Rough figures, taken from calculations and perturbed at random.

In the approximate HSE description of the yttrium-barium pair (Y_Hf–Ba_Hf) in m-HfO2 (remark: Ba_Hf–Y_Hf(0) has rearranged away from the named sites; the host may rearrange around Ba_Hf–Y_Hf(0)), the metastable transition level ε(+1/0) measured down from the CBM is 5.0 eV.
Here the metastable transition level ε(+3/+2) measured down from the CBM for an oxygen divacancy (Va_O–Va_O) in monoclinic InGaZnO4 (P2/m, No. 10, chemically ordered alloy) is given by approximate HSE as 1.49 eV.
According to approximate HSE, the metastable transition level ε(+2/+1) measured down from the CBM for a zinc–sulfur divacancy (Va_Zn–Va_S) in zinc blende ZnS (F-43m, No. 216) (remark: the host may rearrange around v_S–v_Zn(+2)) equals 2.44 eV.
Approximate HSE predicts the metastable transition level ε(+1/0) measured down from the CBM for interstitial hydrogen (H_i) in sinoite (Si2N2O) to be about 2.0 eV.
At the approximate HSE level, the metastable transition level ε(−1/−2) measured down from the CBM for the vacancy-beryllium pair (Va_In–Be_In) in InP (remark: Be_In–v_In can rearrange into a lower defect) is 0.64 eV.
Density functional theory with approximate HSE puts the metastable transition level ε(0/−1) measured down from the CBM for the hydrogen-nitrogen pair (H_i–N_O) in hexagonal La2O3 at 0.5 eV.
The predicted metastable transition level ε(+2/+1) measured down from the CBM for the vacancy-magnesium pair (Va_P–Mg_In) in InP, using approximate HSE, is 0.81 eV.
